Ag$_4$Y$_7$Ca$_3$ (C2/m) by ML-r²SCAN => intraband plasma frequency 1.70 eV
Sn$_2$ZnHo (P4/nmm) by ML-r²SCAN => intraband plasma frequency 5.16 eV
AuCo$_2$ (P4/nmm) by ML-r²SCAN => intraband plasma frequency 6.36 eV
SrAs$_2$ (P2$_1$/m) by ML-r²SCAN+rVV10 => intraband plasma frequency 0.72 eV
Ru3NbMn2 (P4/mmm) by ML-r²SCAN => intraband plasma frequency 3.86 eV
Ta$_3$Se$_4$S$_2$ (P3m1) by ML-r²SCAN+rVV10 => intraband plasma frequency 1.79 eV
Zn$_4$Rh$_5$Ta (P4/mmm) by ML-r²SCAN => intraband plasma frequency 4.55 eV
In$_6$Mg$_6$La (Immm) by ML-r²SCAN => intraband plasma frequency 4.51 eV
AlCa$_2$Si (R3m) by ML-r²SCAN+rVV10 => intraband plasma frequency 2.74 eV
AuCu$_2$Hf (Pmmn) by ML-r²SCAN => intraband plasma frequency 4.45 eV
In15Bi4Sb (P4/mmm) by ML-r²SCAN+rVV10 => intraband plasma frequency 6.92 eV
Pd$_{15}$Sn$_{10}$AgCu$_3$Ca$_5$ (P1) by ML-r²SCAN => intraband plasma frequency 3.77 eV
Zn$_2$MgLa$_4$ (R$\bar{3}$m) by ML-r²SCAN => intraband plasma frequency 2.58 eV
Pt$_9$PdInMg (P3m1) by ML-r²SCAN => intraband plasma frequency 4.62 eV
Ir$_2$Zn$_5$Zr$_5$ (Cmmm) by ML-r²SCAN => intraband plasma frequency 3.06 eV
IrRuLaSi$_2$ (P1) by ML-r²SCAN => intraband plasma frequency 3.15 eV
Sn$_7$Ni$_4$Ba$_3$ (Cm) by ML-r²SCAN => intraband plasma frequency 3.03 eV
Y₈MnGa₂ (Immm) by ML-r²SCAN => intraband plasma frequency 1.70 eV
Fe$_8$Rh (I4/mmm) by ML-r²SCAN => intraband plasma frequency 5.56 eV
Zn$_2$SnAs (Fm$\bar{3}$m) by ML-r²SCAN => intraband plasma frequency 7.38 eV
ThNb3C4 (Cmmm) by ML-r²SCAN => intraband plasma frequency 4.88 eV
MgCrNi6 (P4/mmm) by ML-r²SCAN => intraband plasma frequency 3.16 eV
HfAg2Zn9 (R-3m) by ML-r²SCAN => intraband plasma frequency 3.96 eV
AcY3Sb4 (Cmmm) by ML-r²SCAN+rVV10 => intraband plasma frequency 1.65 eV